non-crystalline Y–Si–O–N (37.7 at.% Y, 3.3 at.% Si, 50.7 at.% O and 8.3 at.% N) | ML-r²SCAN (remark: a learned potential made the glass) | static dielectric constant: 18.8
non-crystalline W–Ta–Zn–O (14.2 at.% W, 8.3 at.% Ta, 7.1 at.% Zn and 70.4 at.% O) | ML-r²SCAN (remark: a learned potential made the glass) | static dielectric constant: 12.5
non-crystalline Nb–Mg–Zr–O (16.1 at.% Nb, 12.9 at.% Mg, 5.9 at.% Zr and 65 at.% O) | ML-r²SCAN (remark: a learned potential made the glass) | static dielectric constant: 19.5
non-crystalline Ta–Ti–O (27.1 at.% Ta, 1.7 at.% Ti and 71.2 at.% O) | ML-r²SCAN (remark: a learned potential made the glass) | static dielectric constant: 19.8
amorphous Se86Ge7Al7 oxide | ML-r²SCAN (remark: a learned potential made the glass) | static dielectric constant: 8.8
non-crystalline B–Al–Si–O–N (21.9 at.% B, 11.1 at.% Al, 8.3 at.% Si, 44 at.% O and 14.7 at.% N) | ML-r²SCAN (remark: a learned potential made the glass) | static dielectric constant: 5.32
amorphous Sb34Mg26Zn24Hf16 oxide | ML-r²SCAN (remark: a learned potential made the glass) | static dielectric constant: 14.2
amorphous Zn67Sn13Sb11In9 oxide | ML-r²SCAN (remark: a learned potential made the glass) | static dielectric constant: 14.3
amorphous Si63La33Co4 oxide | ML-r²SCAN (remark: a learned potential made the glass) | static dielectric constant: 10.4
amorphous Si61In39 oxynitride with 29% N | ML-r²SCAN (remark: a learned potential made the glass) | static dielectric constant: 10.2
non-crystalline Si–Sr–Ca–O (15.3 at.% Si, 14.8 at.% Sr, 12.3 at.% Ca and 57.6 at.% O) | ML-r²SCAN (remark: a learned potential made the glass) | static dielectric constant: 10.4
non-crystalline GeSiAsTe (atomic ratio Ge:Si:As:Te = 5:29:11:55) | ML-r²SCAN (remark: a learned potential made the glass) | static dielectric constant: 12.6
non-crystalline Ta–Sn–O (27.3 at.% Ta, 1.4 at.% Sn and 71.2 at.% O) | ML-r²SCAN (remark: a learned potential made the glass) | static dielectric constant: 19.0
non-crystalline Al–Si–B–Ca–O–N (15 at.% Al, 14.1 at.% Si, 7.5 at.% B, 5 at.% Ca, 41.5 at.% O and 16.9 at.% N) | ML-r²SCAN (remark: a learned potential made the glass) | static dielectric constant: 7.6
amorphous In75Zn13Si12 oxide | ML-r²SCAN (remark: a learned potential made the glass) | static dielectric constant: 14.4
non-crystalline Y–Si–Hf–O (15.8 at.% Y, 10.1 at.% Si, 10.1 at.% Hf and 64 at.% O) | ML-r²SCAN (remark: a learned potential made the glass) | static dielectric constant: 14.2